Approximate values from a learned model (not simulated directly):

a-Si₉As₅₀Sb₄Se₃₇ (at.%)
functional: ML-r²SCAN+D3
remark: a learned potential made the glass
predicted bandgap without tail states: 1.6 eV

a-Ga₉Si₃₁Te₂₃Se₃₇ (at.%)
functional: ML-HSE06
remark: a learned potential made the glass
predicted bandgap without tail states: 2.2 eV

a-Sb₂₆Se₇₄ (at.%)
functional: ML-HSE06
remark: a learned potential made the glass
predicted bandgap without tail states: 1.4 eV

a-Ge₂₀Te₆₂S₁₈ (at.%)
functional: ML-r²SCAN+D3
remark: a learned potential made the glass
predicted bandgap without tail states: 1.1 eV